{"compound": "amorphous Ta69Nb13Zr12Y6 oxide", "method": "ML-r²SCAN+rVV10", "remark": "a learned potential made the glass", "formation energy [eV/atom]": -3.12}
{"compound": "U3Co7B2", "space_group": "P6_3/mmc, No. 194", "system": "(10-11) surface plane", "method": "ML-r2SCAN", "work function [eV]": 3.74}
{"compound": "Sc2Pt deposited on GaN(0001)", "method": "ML-r2SCAN", "interface energy [J/m²]": -0.64}
{"compound": "ErSbO4", "space_group": "P-1, No. 2", "system": "erbium vacancy", "method": "ML-DD-RSH-CAM", "remark": "further charges may be stable; 4f levels left out", "transition level above valence band (0/-1) [eV]": 2.82}
{"compound": "Sr2Nb2O7", "space_group": "P-31m, No. 162", "method": "ML-G0W0 with spin-orbit coupling", "predicted band gap [eV]": 6.88}
{"compound": "Mg4CdS5", "space_group": "R-3m, No. 166", "method": "ML-r2SCAN", "mean electron effective mass [electron masses]": 0.42}
{"compound": "AlSb0.3125As0.6875–Zn0.25Cd0.3125Mg0.4375Se heterointerface, (001) orientation, at the in-plane lattice constant of In0.05Ga0.95As", "method": "ML-HSE06 with spin–orbit coupling", "remark": "this method failed a lab check", "hole barrier from the first layer into the second [eV]": 1.35}
{"compound": "C2/m CoGe(110) on C2/c LuNbO4(010)", "method": "ML-r²SCAN+rVV10 with HSE06 band edges", "remark": "this method failed a lab check", "electron barrier [eV]": 0.79}
{"compound": "Pm-3m Ni3Si(110) on P21/c SrNb2O6(011)", "method": "ML-r²SCAN+rVV10 with HSE06 band edges", "remark": "this method failed a lab check", "electron barrier [eV]": 0.84}
{"compound": "Y2PdPt5", "space_group": "Pbam, No. 55", "system": "(0 4 1) surface plane", "method": "ML-r2SCAN", "surface energy [J/m²]": 1.70}
{"compound": "TiTaMnMo", "space_group": "F-43m", "method": "ML-r2SCAN", "plasma frequency [eV]": 5.50}
{"compound": "ML PbI2 contacted by Pt3Sn(111)", "method": "ML-r²SCAN+rVV10 with HSE06 band edges", "remark": "this method failed a lab check", "electron barrier [eV]": 0.56}
{"compound": "FeP", "space_group": "P3m1", "method": "ML-r2SCAN", "remark": "without LO-TO splitting", "highest zone-center phonon frequency [cm⁻¹]": 457}
{"compound": "LiScInCuO5", "space_group": "R-3, No. 148", "method": "ML-HSE06", "electronic permittivity": 5.03}
{"compound": "Rh(111)/olivine-structured BeAl2O4(100) interface", "method": "ML-r²SCAN+rVV10 with HSE06 band edges", "electron barrier [eV]": 5.60}
{"compound": "SrCaInAl", "space_group": "F-43m, No. 216", "system": "(3 1 1) surface plane", "method": "an ML model of the study of adsorption in HSE06+D4 (starting from r²SCAN's structures)", "adsorption energy of O by HSE06+D4 [eV]": -2.16}